* Ca14GaGeBiP3 (P4/mmm, No. 123): ML-r2SCAN+rVV10 sunlight absorbed by an opaque piece 66 %
* NiCu2Au5 (P4/mmm): ML-DFT (r2SCAN) sunlight absorbed by an opaque piece 28 %
* Hf4TlC3Bi (P21/m, No. 11): ML-DFT (r2SCAN) sunlight absorbed by an opaque piece 45 %
* Al4Ni4Fe (I4/mmm, No. 139): ML-DFT (r2SCAN) sunlight absorbed by an opaque piece 41 %
* ScAgGa5 (P4/mmm): ML-DFT (r2SCAN) sunlight absorbed by an opaque piece 29 %
* GaTi4Te2 (Cmcm, No. 63): ML-r2SCAN+rVV10 sunlight absorbed by an opaque piece 48 %
* In5Ag (P4/mmm, No. 123): ML-DFT (r2SCAN) sunlight absorbed by an opaque piece 10 %
* Rh3In4 (R-3, No. 148): ML-DFT (r2SCAN) sunlight absorbed by an opaque piece 43 %
* Rh2LaGeSi (I4mm, No. 107): ML-DFT (r2SCAN) sunlight absorbed by an opaque piece 47 %
* Ca2Ag2Zn (P4/mbm): ML-DFT (r2SCAN) sunlight absorbed by an opaque piece 23 %
* LaPd2Ag2 (I4/mmm): ML-DFT (r2SCAN) sunlight absorbed by an opaque piece 45 %
* Zr2Sb (I4/mmm, No. 139): ML-r2SCAN+rVV10 sunlight absorbed by an opaque piece 45 %
* Rh4Ba2Ge3Te (P1, No. 1): ML-DFT (r2SCAN) sunlight absorbed by an opaque piece 50 %
* Ir5Pt6Ti (Cmmm, No. 65): ML-DFT (r2SCAN) sunlight absorbed by an opaque piece 24 %
* Pt2Mn2Ti2Th (Pmc21, No. 26): ML-DFT (r2SCAN) sunlight absorbed by an opaque piece 42 %
* Pd2Cu2Fe7 (Imm2, No. 44): ML-DFT (r2SCAN) sunlight absorbed by an opaque piece 35 %
* Ga3AgScTb (P3m1, No. 156): ML-DFT (r2SCAN) sunlight absorbed by an opaque piece 44 %
* Rh6Ga5Al (Immm): ML-DFT (r2SCAN) sunlight absorbed by an opaque piece 47 %
* Pt4Ni3V9Sc (Fm-3m, No. 225): ML-DFT (r2SCAN) sunlight absorbed by an opaque piece 37 %
* Pt7CoMn8 (I4/mmm, No. 139): ML-DFT (r2SCAN) sunlight absorbed by an opaque piece 41 %
* GaV4Zr (F-43m, No. 216): ML-DFT (r2SCAN) sunlight absorbed by an opaque piece 38 %
* La5PdZn2 (Pbam): ML-DFT (r2SCAN) sunlight absorbed by an opaque piece 36 %
* Ag2MgBa2 (P4/mbm, No. 127): ML-DFT (r2SCAN) sunlight absorbed by an opaque piece 37 %
* Sr2ZrCu6Ir3O16 (C2/m): ML-DFT (r2SCAN) sunlight absorbed by an opaque piece 75 %